Surrogate-model predictions

crystal  method  remark  work of separation [J/m²]
orthorhombic Nb2C(011)/hexagonal Mg(10-10) interface  ML-predicted r2SCAN+rVV10  -  2.35
hexagonal TaB2(0001)/trigonal PtSe2(0001) interface  ML-predicted r2SCAN+rVV10  -  2.56
hexagonal LaCu2(10-10)/cubic NaF(100) interface  ML-predicted r2SCAN+rVV10  this method failed a lab check: work of separation  0.45
tetragonal CuInSe2(110)/half-Heusler YPtSb(110) interface  ML-predicted r2SCAN+rVV10  -  1.24
marcasite-type NiSb2(010)/cubic TaN(100) interface  ML-predicted r2SCAN+rVV10  -  1.4
Pnma Ir2Si(001) on P6222 NbSi2(10-11)  ML-predicted r2SCAN+rVV10  -  4.02
trigonal Zr5Te6(10-11)/cubic ZnTe(100) interface  ML-predicted r2SCAN+rVV10  this method failed a lab check: work of separation  0.45
hexagonal Tc(10-10)/rhombohedral LaAlO3(01-12) interface  ML-predicted r2SCAN+rVV10  this method failed a lab check: work of separation  1.57
Pm-3m CoGa(110) on P6/mmm MgB2(10-11)  ML-predicted r2SCAN+rVV10  -  2.63
P42/n Zr3Si(100) on Pm-3m TmAu(100)  ML-predicted r2SCAN+rVV10  -  3.15
pyrochlore Bi2Ru2O7(111)/hexagonal SrCuAs(0001) interface  ML-predicted r2SCAN+rVV10  this method failed a lab check: work of separation  1.75
inverse perovskite Ti3InN(100)/cubic ZnGa2O4(100) interface  ML-predicted r2SCAN+rVV10  this method failed a lab check: work of separation  3.97